crystal  symmetry  system  method  remark  result
Cu2O4Si  I-42m  temperature: 300  ML-r2SCAN  -  r2SCAN-BTE orientationally averaged lattice thermal conductivity at 300 K in the isotopically pure limit 13 W/mK
NiPt4Cu4  I4/mmm  (102) surface  ML-r2SCAN  -  surface formation energy 1.8 J m-2
Ag2Al2OS3  Pmn21  -  ML-r²SCAN+rVV10  -  bulk elastic modulus 73 GPa
B8Ta3V  P6/mmm  -  ML-r²SCAN, quasi-harmonic to first order  -  αV/3 at 300 K (r2SCAN) 6 10⁻⁶/K
In2LiPt  Fm-3m  Li–In antisite pair, charge: 0  ML-r2SCAN  -  swap energy ΔE_swap for two nearby atoms 0.5 eV
Al2LiMg4NiO10Si  P1  -  ML-r2SCAN  -  bulk elastic modulus 151 GPa
F6K2Rb3Tl  C2/m  -  ML-r2SCAN  -  average electron effective mass 1.1 mₑ
a-ZrO2 with a Ta3Co metal gate  -  -  ML-r2SCAN  a learned potential made the glass  unrelaxed work of separation 3.6 J m-2
amorphous Te57Nb22La21 oxide  -  -  ML-r²SCAN+rVV10  a learned potential made the glass  Young's modulus E 51 GPa
Al2As4Ge2Zn  I41/amd  -  ML-r²SCAN+rVV10  -  formation energy from the elements -0.3 eV atom⁻¹
Al4Be2MnN9P2  P-6m2  -  ML-r²SCAN+rVV10  -  formation energy from the elements -1.2 eV atom⁻¹
CdInAsTe  R3m  As vacancy  ML-DD-RSH-CAM  further charges may be stable  (+1/0) donor level above the valence band 0.7 eV
H6LaY2  P-62m  (10-10)-oriented surface  ML-r2SCAN  -  work function 2.5 eV
Ir2Se3  R-3c  -  ML-HSE06  -  predicted energy band gap 1.2 eV
In0.625Al0.375As0.4375P0.5625/AlAs1−xPx (x = 0.8125) heterojunction grown on GaAs(001)  -  -  ML-HSE06 with spin–orbit coupling  this method failed a lab check  CBO (AlAs0.1875P0.8125 relative to In0.625Al0.375As0.4375P0.5625) -0.4 eV
chalcopyrite-type LiN2P  -  (001)-oriented surface  ML-r2SCAN  -  surface formation energy 2.4 J m-2
Ti3BaS  Pm-3m  -  ML-r2SCAN  -  bulk elastic modulus 72 GPa
amorphous Al68Zr27Sb5 oxide  -  -  ML-r²SCAN with HSE06's shift  a learned potential made the glass; this method failed a lab check  predicted Tauc band gap 5.2 eV
CoRbRhSe3  P21/m  (001)-oriented surface, from the bulk band edges  ML-HSE06  -  IP 3.0 eV
CuIr2O20Sr9Y3  Pnna  -  ML-r2SCAN  -  bulk elastic modulus 111 GPa
BaO3Se2  I41/amd  (118)-oriented surface, from the bulk band edges  ML-HSE06  -  IP 6.2 eV
cubic ZrO2 (110) on a rhombohedral NaNO3 (10-14) substrate  -  -  ML-r²SCAN+rVV10 with HSE06 band edges  -  VBO (ZrO2 relative to NaNO3) 1.3 eV
cubic NaF (100) on an orthorhombic InGaN2 (100) [wurtzite (11-20)] substrate  -  -  ML-r²SCAN+rVV10 with HSE06 band edges  -  VBO (NaF relative to InGaN2) -5.0 eV
hexagonal GaN (11-20) with a trigonal SnS2 (0001) overlayer, coincidence cell 3  -  -  ML-r²SCAN+rVV10  this method failed a lab check  work of separation W_sep 0.4 J m-2